Output of a DFT surrogate (not first-principles results).

When La$_5$S$_4$Br [R$\bar{3}$m] is calculated with ML-r2SCAN, the enthalpy of formation is -2.26 eV atom⁻¹.
When the (100) surface of Ba3Sr2Si2N6 [C2/c] (from the bulk band edges) is calculated with ML-r2SCAN, the valence band maximum below the vacuum level is 1.72 eV.
When carbon on the oxygen site in KZn₂(HPO₄)(PO₄) [No. 2] (at the allowed chemical potentials that minimize its formation energy) is calculated with ML-r2SCAN with HSE06 band edges (remark: further charges may be stable), the ΔH$_f$ (E$_F$ = E$_{VBM}$ + E$_g$/2) is 5.35 eV.
We ran ML-r2SCAN on a (11$\bar{2}$0)-oriented surface of MgZnSiO$_4$ [R3] and found that its surface formation energy is 1.18 J/m².
When tetragonal HgCdTe$_2$(100) [zincblende (110)] with a cubic AuZn(100) overlayer is calculated with ML-r2SCAN+rVV10 with HSE06 band edges (remark: this method failed a lab check), the Schottky barrier Φ$_n$ is -0.18 eV.
When Pm-3m ScPt3(110) on F-43m ScPdSb(110) is calculated with ML-r2SCAN+rVV10 (remark: this method failed a lab check), the W$_{sep}$ is 3.35 J/m².
When a-Ni-B-Ti (44 at.% B and 11 at.% Ti, balance Ni) is calculated with ML-r2SCAN (remark: a learned potential made the glass), the formation energy relative to the pure elements is -0.27 eV atom⁻¹.
We ran ML-r2SCAN+rVV10 on CsAsSeS5 [Pmn21] and found that its m$_e$* is 1.59 mₑ.